# Values estimated by a neural network (not first-principles results)

Calculations on amorphous Nb$_2$O$_5$–Al$_2$O$_3$ (80 mol% Nb$_2$O$_5$, 20 mol% Al$_2$O$_3$) with ML-r2SCAN+rVV10 (remark: a learned potential made the glass) yield a Young's modulus of 72 GPa.

Calculations on amorphous B$_{52}$Si$_{32}$N$_{16}$ (ρ = 2.835 g/cm³) with ML-r2SCAN+rVV10 (remark: a learned potential made the glass) yield a Young's modulus of 257 GPa.

Calculations on amorphous ZrO$_2$–La$_2$O$_3$–CaO (72 mol% ZrO$_2$, 14.3 mol% La$_2$O$_3$, 13.7 mol% CaO) with ML-r2SCAN+rVV10 (remark: a learned potential made the glass) yield a Young's modulus of 111 GPa.

Calculations on amorphous W50N37Ir13 with ML-r²SCAN (remark: a learned potential made the glass; the modulus is about 15% above a fully relaxed glass's) yield a Young's modulus of 215 GPa.

Calculations on amorphous Al$_2$O$_3$–SiO$_2$–Nb$_2$O$_5$ (34.1 mol% Al$_2$O$_3$, 45 mol% SiO$_2$, 20.9 mol% Nb$_2$O$_5$) with ML-r2SCAN+rVV10 (remark: a learned potential made the glass) yield a Young's modulus of 87 GPa.

Calculations on amorphous ZrO$_2$–HfO$_2$–Ta$_2$O$_5$ (55.9 mol% ZrO$_2$, 32.4 mol% HfO$_2$, 11.7 mol% Ta$_2$O$_5$) with ML-r2SCAN+rVV10 (remark: a learned potential made the glass) yield a Young's modulus of 132 GPa.

Calculations on amorphous Y$_2$O$_3$–ZrO$_2$–La$_2$O$_3$ (58.1 mol% Y$_2$O$_3$, 29.1 mol% ZrO$_2$, 12.8 mol% La$_2$O$_3$) with ML-r2SCAN+rVV10 (remark: a learned potential made the glass) yield a Young's modulus of 110 GPa.

Calculations on amorphous Si26La54H20 at 2.258 g/cm³ with ML-r2SCAN+rVV10 (remark: a learned potential made the glass) yield a Young's modulus of 52.5 GPa.

With ML-r2SCAN+rVV10, we obtain for amorphous La$_2$O$_3$–Ta$_2$O$_5$–ZrO$_2$ (73.4 mol% La$_2$O$_3$, 10.1 mol% Ta$_2$O$_5$, 16.5 mol% ZrO$_2$) (remark: a learned potential made the glass) a Young's modulus of 85 GPa.

Calculations on amorphous Mo41Ti22Al10Nb27 with ML-r²SCAN (remark: a learned potential made the glass; the modulus is about 15% above a fully relaxed glass's) yield a Young's modulus of 126 GPa.

With ML-r2SCAN+rVV10, we obtain for amorphous Zr$_{0.63}$Si$_{0.33}$Al$_{0.04}$O$_{0.97}$N$_{0.67}$ (remark: a learned potential made the glass) a Young's modulus of 141 GPa.

With ML-r2SCAN+rVV10, we obtain for amorphous Ta$_2$O$_5$–MgO–ZrO$_2$ (36.1 mol% Ta$_2$O$_5$, 42.2 mol% MgO, 21.8 mol% ZrO$_2$) (remark: a learned potential made the glass) a Young's modulus of 110 GPa.

Calculations on amorphous Ge$_{15}$Si$_{30}$Se$_{55}$ (at.%) with ML-r2SCAN+rVV10 (remark: a learned potential made the glass) yield a Young's modulus of 20.4 GPa.

With ML-r2SCAN+rVV10, we obtain for amorphous As$_{16}$Sb$_{45}$Te$_{39}$ (at.%) (remark: a learned potential made the glass) a Young's modulus of 24.3 GPa.

With ML-r2SCAN+rVV10, we obtain for amorphous Te$_{92}$O$_8$ (at.%, ρ = 2.385 g/cm³) (remark: a learned potential made the glass) a Young's modulus of 26.2 GPa.

With ML-r2SCAN+rVV10, we obtain for amorphous In$_{21}$Te$_{79}$ (at.%) (remark: a learned potential made the glass) a Young's modulus of 22.0 GPa.

With ML-r2SCAN+rVV10, we obtain for amorphous Ti29Ca28Sc22Al21 oxide (remark: a learned potential made the glass) a Young's modulus of 106 GPa.

With ML-r2SCAN+rVV10, we obtain for amorphous P68Se32 (remark: a learned potential made the glass) a Young's modulus of 20.2 GPa.

Calculations on amorphous ZrO$_2$–TiO$_2$–Nb$_2$O$_5$ (54.9 mol% ZrO$_2$, 41.5 mol% TiO$_2$, 3.6 mol% Nb$_2$O$_5$) with ML-r2SCAN+rVV10 (remark: a learned potential made the glass) yield a Young's modulus of 130 GPa.

With ML-r2SCAN+rVV10, we obtain for amorphous Si38B37Y25 oxide (remark: a learned potential made the glass) a Young's modulus of 68 GPa.

Calculations on amorphous Co$_{77}$Hf$_{13}$B$_{10}$ (at.%) with ML-r²SCAN (remark: a learned potential made the glass; the modulus is about 15% above a fully relaxed glass's) yield a Young's modulus of 153 GPa.

With ML-r2SCAN+rVV10, we obtain for amorphous Si73B20Y7 oxide (remark: a learned potential made the glass) a Young's modulus of 56 GPa.

With ML-r2SCAN+rVV10, we obtain for amorphous C86H14 at 3.125 g/cm³ (remark: a learned potential made the glass) a Young's modulus of 699 GPa.

Calculations on amorphous SiO$_2$–Y$_2$O$_3$–ZrO$_2$–B$_2$O$_3$ (45.3 mol% SiO$_2$, 15.1 mol% Y$_2$O$_3$, 28.9 mol% ZrO$_2$, 10.7 mol% B$_2$O$_3$) with ML-r2SCAN+rVV10 (remark: a learned potential made the glass) yield a Young's modulus of 88 GPa.

With ML-r2SCAN+rVV10, we obtain for amorphous B$_2$O$_3$–ZnO–In$_2$O$_3$ (43.5 mol% B$_2$O$_3$, 47.3 mol% ZnO, 9.2 mol% In$_2$O$_3$) (remark: a learned potential made the glass) a Young's modulus of 70 GPa.

With ML-r2SCAN+rVV10, we obtain for amorphous Y63Zr13In14Al10 oxynitride with 12% N (remark: a learned potential made the glass) a Young's modulus of 114 GPa.

With ML-r²SCAN, we obtain for amorphous Fe79Hf14Ta7 (remark: a learned potential made the glass; the modulus is about 15% above a fully relaxed glass's) a Young's modulus of 135 GPa.

Calculations on amorphous La$_2$O$_3$–Al$_2$O$_3$ (71 mol% La$_2$O$_3$, 29 mol% Al$_2$O$_3$) with ML-r2SCAN+rVV10 (remark: a learned potential made the glass) yield a Young's modulus of 85 GPa.

Calculations on amorphous SiO$_2$–B$_2$O$_3$–Ga$_2$O$_3$ (71.8 mol% SiO$_2$, 14.1 mol% B$_2$O$_3$, 14.1 mol% Ga$_2$O$_3$) with ML-r2SCAN+rVV10 (remark: a learned potential made the glass) yield a Young's modulus of 54 GPa.

With ML-r²SCAN, we obtain for amorphous Fe$_{50}$Mn$_{17}$Mg$_8$B$_{25}$ (at.%) (remark: a learned potential made the glass; the modulus is about 15% above a fully relaxed glass's) a Young's modulus of 156 GPa.

With ML-r2SCAN+rVV10, we obtain for amorphous HfO$_2$-TeO$_2$ (molar ratio 85:15) (remark: a learned potential made the glass) a Young's modulus of 125 GPa.

Calculations on amorphous Ga$_4$Ge$_{11}$Te$_{85}$ (at.%) with ML-r2SCAN+rVV10 (remark: a learned potential made the glass) yield a Young's modulus of 19.6 GPa.